# Values estimated by a neural network for possibly hypothetical materials (not simulated directly)

La₃MgZn₅ in P6₃/mcm, hexagonal, (0001) slab
functional: ML-r2SCAN+rVV10
E_vac − E_F: 3.23 eV

Al₂SiO₅(001)–Sn(100) interface
functional: ML-r2SCAN+rVV10 with HSE06 band edges
φ_Bn: 3.49 eV

La₂Er₆TeP₆ in Fm3̄m, cubic
functional: ML-r2SCAN meta-GGA
heat of formation: -1.75 eV/atom

Pnma YCuS2(100) on F-43m AlAs(110)
functional: ML-r2SCAN+rVV10 with HSE06 band edges
valence-band edge of YCuS₂ above that of AlAs: -0.79 eV

MoN/Ga₂AsP(001) contact
functional: ML-r2SCAN with HSE06 band edges
remark: this method failed a lab check
φ_Bn: 1.08 eV

Ba₃P₂O₂S₆ in C2/m, monoclinic
functional: ML-HSE06 hybrid DFT
estimated VBM–CBM gap: 3.38 eV

Cs₉ScO₄ in I4/mcm, tetragonal, (100) slab
functional: ML-r2SCAN+rVV10
surface formation energy: 0.11 J m⁻²

a-(HfO₂)₀.₇₂₄(Ta₂O₅)₀.₀₉₈(ZrO₂)₀.₁₂₆(Al₂O₃)₀.₀₅₂
functional: ML-r2SCAN+rVV10
remark: a learned potential made the glass
ΔE_form: -3.56 eV/atom